Approximate values: calculated results with some random noise added.

For a cubic SrTl (111)/hexagonal V2AlC (0001) junction, the approximate r2SCAN+rVV10 ideal work of separation is 3.0 J/m2.
Within the approximate r2SCAN+rVV10 approximation, the ideal work of separation for a tetragonal Sn (100)/half-Heusler VFeSb (110) junction (remark: this method failed a lab check: work of separation) takes the value 1.67 J/m2.
Turning to a monoclinic ZnWO4 (010)/trigonal SiO2 (01-11) junction, the approximate r2SCAN+rVV10 ideal work of separation amounts to 0.6 J/m2.
Turning to Os(0001) on HfO2(210) (polar orthorhombic hafnia structure) (remark: this method failed a lab check: a work of adhesion's change between two substrates), the approximate r2SCAN+rVV10 ideal work of separation amounts to about 1.68 J/m2.
Question: For Fd-3m MgAl2O4(100) on Pnnm FeSe2(101), what is the ideal work of separation in approximate r2SCAN+rVV10? Answer: 1.53 J/m2.
For the ideal work of separation for F-43m TiPtGe(110) on P4mm PbTiO3(100), the approximate r2SCAN+rVV10 value is about 1.90 J/m2.
